Predictions of a model fitted to DFT (not calculations).

When the (101) facet of monoclinic AlAs3Fe2O12Sn3 in P21/c, #14 is calculated with ML-DFT-r2SCAN, the ionization potential is 4.31 eV.
When orthorhombic AlCl6MgTl in Ima2, #46 is calculated with ML-r2SCAN+U, the conduction-band effective mass is 1.52 m0.
We ran an ML model of a dielectric-dependent hybrid + SOC on Ca0.5Pb0.5Zr0.25Hf0.75O3/La0.5Bi0.5Sc0.5Lu0.5O3 grown on PbSn0.75Ti0.25O3(001) (remark: this method failed a lab check) and found that its band offset CBM(La0.5Bi0.5Sc0.5Lu0.5O3) − CBM(Ca0.5Pb0.5Zr0.25Hf0.75O3) is -0.74 eV.
We ran ML-DFT-PBEsol on trigonal Si9Ta2V4Zn3 in P-3m1, #164 and found that its intrinsic resistivity at 300 K is 33.2 μΩ-cm.
When Y2Ni2Ga in Immm is calculated with ML-DFT-r2SCAN, the intrinsic resistivity at 300 K is 32.3 μΩ-cm.
We ran ML-DFT-r2SCAN on Ca3UCdO7 in Pc and found that its incompressibility is 111 GPa.
When amorphous Ca50Al50 oxynitride with 22% N is calculated with ML-r2SCAN+rVV10 (remark: a learned potential made the glass), the ρ is 2.98 g cm⁻³.
When N on O's site in CaHfO3 in Pnma is calculated with ML-DFT-HSE06 (remark: further charges may be stable), the (0/−) charge transition level above the VBM is 2.27 eV.
When GaTi3N4 in R-3m is calculated with ML-DFT-r2SCAN, the shear elastic modulus is 141 GPa.
We ran ML-DFT-HSE06 on triclinic GaMoN5Sr3 in P-1, #2 and found that its ion-clamped dielectric constant is 5.10.
When amorphous Bi68Sc20Si12 oxide is calculated with ML-r2SCAN with HSE06's shift (remark: a learned potential made the glass; this method failed a lab check), the estimated Tauc bandgap Eg is 3.37 eV.
We ran ML-DFT-r2SCAN on the (11-22) facet of hexagonal B6FeMn in P-6m2, #187 and found that its surface formation energy is 2.47 J/m².
We ran ML-DFT-r2SCAN on trigonal AsHgSb in P3m1, #156 and found that its shear elastic modulus is 13.5 GPa.
When amorphous Nb32Hf30Zr20La18 oxide is calculated with ML-r2SCAN with HSE06's shift (remark: a learned potential made the glass; this method failed a lab check), the estimated Tauc bandgap Eg is 4.50 eV.
We ran ML-r2SCAN and r2SCAN+rVV10 on monoclinic AsO2Tl in Cc, #9 and found that its static relative permittivity is 14.4.
When tetragonal AlCaO6VZn in P43, #78 is calculated with ML-PBEsol+U, the static relative permittivity is 24.4.
We ran ML-r2SCAN+rVV10 on trigonal Br4F3Sc3Se in P3m1, #156 and found that its estimated bandgap is 2.72 eV.
When Ge24Si9Sb3Se64 glass is calculated with ML-DFT-HSE06 (remark: a learned potential made the glass), the estimated band gap Eg excluding band-tail states is 2.28 eV.
When orthorhombic Cs2FeS2 in Ibam, #72 is calculated with ML-DFT-HSE06, the estimated bandgap is 2.66 eV.
We ran ML-r2SCAN and r2SCAN+rVV10 on trigonal Mg2FeH10C16N10 in P-3, #147 and found that its static relative permittivity is 3.76.
We ran ML-GW (G0W0@HSE06) on ErAuP in F-43m (remark: 4f levels left out) and found that its estimated bandgap is 0.12 eV.
We ran ML-r2SCAN and r2SCAN+rVV10 on Sr2SiS4 in P21/m and found that its static relative permittivity is 12.3.
We ran ML-r2SCAN+rVV10 on orthorhombic B22P3S3Se in Cmc21, #36 (at 300 K) and found that its lattice contribution to thermal conductivity in the isotopically pure limit is 83 W/mK.
We ran ML-r2SCAN+rVV10 on triclinic C4H5ITc4O2 in P-1, #2 and found that its effective mass (holes) is 5.5 m0.